Surrogate-model predictions

| Crystal | Space group | System | Theory | Remark | Result |
|---|---|---|---|---|---|
| HfO2 | P21/c | In migration by the vacancy mechanism, monoclinic, on Hf's site, paired with a vacancy of Hf, charge -5 | ML-r²SCAN | - | migration barrier 2.44 eV |
| wurtzite GaN | P63mc, no. 186 | sodium at the gallium position neighboring phosphorus at the gallium position | ML-predicted HSE06 | - | association energy (Na_Ga′ + P_Ga^{••} ⇌ (Na_Ga–P_Ga)^{•}, positive if bound) 1.58 eV |
| zinc blende ZnSe | F-43m, no. 216 | migration of the rhenium interstitial, q=+1 | estimated r²SCAN | - | migration barrier 0.8 eV |
| HfZrO4 | Pc, no. 7 | beryllium at the hafnium position neighboring sodium at the zirconium position, chemically ordered alloy | ML-estimated HSE06 | shallow levels aren't counted | (2-/3-) charge transition level above the VBM 1.77 eV |
| alpha-Al2O3 | - | missing aluminum atom neighboring a missing aluminum atom | ML-predicted HSE06 | shallow levels aren't counted | (+/0) charge transition level above the VBM 0.92 eV |
| alpha-quartz GeO2 | - | aluminum at the germanium position neighboring the cobalt interstitial | ML-predicted HSE06 | shallow levels aren't counted | (+/0) charge transition level above the VBM 3.25 eV |
| zinc blende BN | - | fluorine at the nitrogen position neighboring indium at the boron position | ML-HSE06 | - | association energy (neutral pair from neutral constituents, positive if bound) 2.25 eV |
| 4H-SiC | - | bismuth at the silicon position neighboring interstitial carbon | surrogate HSE06 | - | association energy (Bi_Si^{•} + C_i′ ⇌ (Bi_Si–C_i)^{×}, positive if bound) 0.87 eV |